Estimates, from a fitted model

# ML-estimated dielectric constant ε_∞
Al0.64In0.13Ga0.046B0.184N is 4.44
Se₀.₆₇Te₀.₃₃ is 14.0
Rb₄Ge₂Cl₃F₂₁ is 2.08
Sr₂Cu(FS)₂ is 4.48
Zn₂PdO₄ is 5.8
MgNiCl4 is 3.12
CoN₃ is 8.0
Cd0.05Zn0.95S is 5.1
Sr4Ge3CN8 is 4.23
hexagonal Y₀.₇₈In₀.₂₂N (space group P6₃mc, hexagonal) is 7.1
SmTa₇O₁₉ is 4.76
K0.3Tl0.7GaS2 is 5.5
Li₀.₀₅Al₀.₆₄In₀.₁₃Ga₀.₂₃N₀.₉₅ is 4.56
RbH4NF2 is 1.99
Rb₃Fe₂F₉ is 2.27
Al₀.₉In₀.₁N is 4.34